SrCuIrO6 (#5) by ML-r²SCAN -> bandgap calculated with spin–orbit coupling (SOC) 0.25 eV
Na2Al5Ag2TeS11 (#14) by ML-r²SCAN -> bandgap calculated with spin–orbit coupling (SOC) 0.07 eV
RbAuI2 (Imm2) by ML-HSE -> bandgap calculated with spin–orbit coupling (SOC) 3.09 eV
SiN2Cl5 (#25) by ML-HSE -> bandgap calculated with spin–orbit coupling (SOC) 3.82 eV
Rb3PaSe4 (Cmmm) by ML-HSE -> bandgap calculated with spin–orbit coupling (SOC) 1.97 eV
Rb2YPrTe4 (#10) by ML-HSE (remark: 4f levels left out) -> bandgap calculated with spin–orbit coupling (SOC) 1.66 eV
C14H15Rh3O3 (P-1) by ML-HSE -> bandgap calculated with spin–orbit coupling (SOC) 2.41 eV
BaAu2SiAl (#119) by ML-r²SCAN -> bandgap calculated with spin–orbit coupling (SOC) 0.00 eV
MgSb3O4N3 (#107) by ML-HSE -> bandgap calculated with spin–orbit coupling (SOC) 1.75 eV
Sr2Mg3Ag2Ru5Pt2 (#63) by ML-r²SCAN -> bandgap calculated with spin–orbit coupling (SOC) 0.00 eV
Cd6InSb4I3 (#119) by ML-HSE -> bandgap calculated with spin–orbit coupling (SOC) 0.86 eV
Mg4HoPt (C2/m) by ML-r²SCAN (remark: 4f levels left out) -> bandgap calculated with spin–orbit coupling (SOC) 0.00 eV